Machine-learning estimates for known or invented materials (not calculations)

Q: What does ML-hybrid DFT (HSE06) give for a Be-on-Ge antisite defect (BeGe) in orthorhombic Be₂GeSiN₄ in C222₁, No. 20 (remark: further charges may be stable)?
A: The ε(0/-1) − Ev is 0.96 eV.

Task: estimate the ML-r²SCAN+rVV10 with HSE06 band edges result for Sb on Sn's site in Ag2SnTeSe2 in Cmc21 (remark: further charges may be stable).
Answer: ε(0/-1) − Ev 0.49 eV